* Nb3Al on amorphous HfSiO4 with 7 O/nm² between them: ML-DFT (r2SCAN) (remark: a learned potential made the glass; this method failed a lab check) WF_eff 4.36 eV
* LaSb on an a-HfO2 substrate: ML-DFT (r2SCAN) (remark: a learned potential made the glass; this method failed a lab check) WF_eff 3.37 eV
* Pd3Si on an a-HfSiO4 substrate: ML-DFT (r2SCAN) (remark: a learned potential made the glass; this method failed a lab check) WF_eff 4.72 eV
* crystalline Ti3WC4 on an a-ZrO2 substrate: ML-DFT (r2SCAN) (remark: a learned potential made the glass; this method failed a lab check) WF_eff 4.13 eV
* crystalline Nb3Ta on an a-Al2O3 substrate: ML-DFT (r2SCAN) (remark: a learned potential made the glass; this method failed a lab check) WF_eff 3.95 eV
* crystalline CuNb on an a-Al2O3 substrate: ML-DFT (r2SCAN) (remark: a learned potential made the glass; this method failed a lab check) WF_eff 4.02 eV
* crystalline Pt3WN4 on an a-HfO2 substrate, with 7 interfacial O atoms per nm²: ML-DFT (r2SCAN) (remark: a learned potential made the glass; this method failed a lab check) WF_eff 5.55 eV
* MgHf on an a-HfO2 substrate: ML-DFT (r2SCAN) (remark: a learned potential made the glass; this method failed a lab check) WF_eff 3.32 eV
* crystalline Bi3HfC4 on an a-HfO2 substrate: ML-DFT (r2SCAN) (remark: a learned potential made the glass; this method failed a lab check) WF_eff 4.10 eV
* crystalline Sn3TiN4 on an a-Al2O3 substrate: ML-DFT (r2SCAN) (remark: a learned potential made the glass; this method failed a lab check) WF_eff 4.06 eV
* Mo3Ca on an a-SiO2 substrate: ML-DFT (r2SCAN) (remark: a learned potential made the glass; this method failed a lab check) WF_eff 3.08 eV
* Ti3Cu on amorphous Al2O3: ML-DFT (r2SCAN) (remark: a learned potential made the glass; this method failed a lab check) WF_eff 3.76 eV
* Sc3Bi on amorphous HfO2 with 7 O/nm² between them: ML-DFT (r2SCAN) (remark: a learned potential made the glass; this method failed a lab check) WF_eff 3.38 eV
* FeMn3 on an a-HfO2 substrate: ML-DFT (r2SCAN) (remark: a learned potential made the glass; this method failed a lab check) WF_eff 4.08 eV
* largely disordered La3Mo on an a-HfO2 substrate: ML-DFT (r2SCAN) (remark: a learned potential made the glass; this method failed a lab check) WF_eff 3.31 eV
* MgOs on amorphous Al2O3: ML-DFT (r2SCAN) (remark: a learned potential made the glass; this method failed a lab check) WF_eff 3.36 eV